A fitted model's guesses for possibly hypothetical materials (not calculations).

When ZrHf4Pt (Cmmm, no. 65) is calculated with ML-r2SCAN, the daylight transmittance of a 10 nm film is 20.3 %.